Calculated results with some random noise added

approximate r²SCAN predicts that diffusion of the Nb_{Hf}-V_{Hf} complex in polar orthorhombic HfO2 (Pca21) (-3 charge state) (remark: The r2SCAN search in the smaller supercell gave a path whose top lies 0.3 eV above this path's highest saddle in that same cell) has a migration barrier (along [0 0 1]) of 2.74 eV.